Approximate values from a learned model for real and hypothetical materials.

1. tetragonal La-Cu-Ga compound LaCu2Ga2 (space group I4/mmm), neutral missing La atom (v_{La}), La-rich limit: ML-r2SCAN energy of formation 4.39 eV
2. monoclinic rubidium lanthanum actinium selenide Rb3La2AcSe6 (space group C2/m): ML-r²SCAN+rVV10 effective mass of electrons 0.66 m_e
3. Ce3Ge3Pd8Rh3 (space group Cmcm): ML-r2SCAN plasma frequency ωp 2.12 eV
4. LaAl0.5Y0.5O3/CaSnO3 on La0.5Bi0.5ScO3(001): an ML model of a dielectric-dependent hybrid + SOC (remark: this method failed a lab check) valence band step from CaSnO3 to LaAl0.5Y0.5O3 0.71 eV
5. monolayer α-In2Se3 (tetrahedral In down) on Sb(01-12): ML-r²SCAN+rVV10 energy per unit area to separate the interface into unrelaxed slabs 0.28 J/m2
6. orthorhombic scandium gold oxide Sc3AuO6 (space group Cmc21): ML-r2SCAN (remark: without LO-TO splitting) highest phonon wavenumber at q = 0 (without LO–TO splitting) 685 cm⁻¹
7. amorphous Y0.5Ta0.28Ti0.17Sc0.05O1.86: ML-r²SCAN+rVV10 (remark: a learned potential made the glass) modulus of elasticity 114 GPa
8. alpha-Ta, dilute limit of Fe doping: ML-r2SCAN heat of solution with respect to the pure elemental solute 0.37 eV
9. WSi2(110)/ML PdS2: ML-r²SCAN+rVV10 with HSE06 band edges (remark: this method failed a lab check) n-type SBH 0.72 eV
10. orthorhombic Ba-Ga-Fe-Pt compound Ba5Ga5Fe5Pt (space group Pmmm): ML-PBEsol + SOC resistivity ρ at 300 K 148 μΩ cm
11. a-La2Hf2O7 on a 4H-SiC substrate: ML-r²SCAN with hybrid band edges (remark: a learned potential made the glass; this method failed a lab check) conduction band offset (barrier for electrons) 0.52 eV
12. monoclinic rubidium sodium gallium iodide Rb2NaGaI4 (space group P2/m): ML-r²SCAN+rVV10 estimated electronic band gap 3.28 eV
13. monoclinic platinum copper phosphide Pt6Cu5P (space group C2/m): ML-r²SCAN, quasi-harmonic to first order r²SCAN orientation-averaged coefficient of linear thermal expansion at 300 K 11.7 ×10⁻⁶ K⁻¹
14. GaAs0.5P0.5/Zn0.1875Mg0.8125S on InP(001): ML-HSE06 + SOC (remark: this method failed a lab check) valence band step from Zn0.1875Mg0.8125S to GaAs0.5P0.5 2.06 eV
15. rhombohedral perovskite PrAlO3(10-14)/skutterudite IrAs3(100) junction: ML-r²SCAN+rVV10 (remark: this method failed a lab check) ideal work of separation 0.94 J/m2
16. triclinic C4H4O5N (space group P-1): ML-HSE06 estimated electronic band gap 3.96 eV
17. monoclinic Zn3Mo2O9(001)/rhombohedral Ga2O3(10-11) interface: ML-r²SCAN+rVV10 with HSE06 band edges valence band step from Ga2O3 to Zn3Mo2O9 0.94 eV
18. Hf(0001) on top of MoN(10−10): ML-r²SCAN+rVV10 (remark: this method failed a lab check) ideal work of separation 4.52 J/m2
19. orthorhombic magnesium zinc germanide Mg3ZnGe (space group Pmmn): ML-r2SCAN estimated electronic band gap 0.00 eV
20. Ca2In contact to AlGaAs2(001): ML-r²SCAN with HSE06 band edges (remark: this method failed a lab check) n-type SBH 0.54 eV
21. monoclinic Ti2Ce2SiO9 (space group P2/c): ML-r²SCAN+U, with HSE06's ε∞ static εr 23.4
22. trigonal Te(10-10)/cubic AgCl(100) interface: ML-r²SCAN+rVV10 with HSE06 band edges valence band step from AgCl to Te 0.89 eV
23. monoclinic sodium beryllium zinc phosphide Na3Be2ZnP3 (space group P21): ML-r2SCAN (remark: without LO-TO splitting) highest phonon wavenumber at q = 0 (without LO–TO splitting) 602 cm⁻¹
24. As(0001)/ML ZrS2: ML-r²SCAN+rVV10 with HSE06 band edges (remark: this method failed a lab check) n-type SBH 0.26 eV
25. Ba2RhBiN (space group P4/mmm): ML-r2SCAN estimated electronic band gap 0.00 eV
26. Al with H in solid solution (900 K): ML-r2SCAN free energy of grain boundary segregation -0.18 eV
27. hexagonal lithium tantalum oxide LiTaO2 (space group P63/mmc), Cl substitutional on O (Cl_{O}): ML-r²SCAN with HSE06 band edges (remark: further charges may be stable) (+/0) defect level above the top of the valence band 1.91 eV
28. monoclinic Ge5H4MgN2O5 (space group P21): ML-r²SCAN+rVV10 (remark: without LO-TO splitting) highest phonon wavenumber at q = 0 (without LO–TO splitting) 3344 cm⁻¹
29. non-crystalline aluminum barium hafnium zinc oxynitride (Ba/(Al+Ba+Hf+Zn) = 0.12, Hf/(Al+Ba+Hf+Zn) = 0.1, Zn/(Al+Ba+Hf+Zn) = 0.06, N/(N+O) = 0.21): ML-r²SCAN+rVV10 (remark: a learned potential made the glass) ΔE_form -2.78 eV atom⁻¹
30. Sb(0001)/ML SnO: ML-r²SCAN+rVV10 energy per unit area to separate the interface into unrelaxed slabs 0.24 J/m2
31. amorphous Al67Si15Y12Hf6 oxide: ML-r²SCAN+rVV10 (remark: a learned potential made the glass) modulus of elasticity 131 GPa
32. amorphous Se0.69Ge0.19P0.12: ML-r²SCAN+rVV10 (remark: a learned potential made the glass) modulus of elasticity 14.2 GPa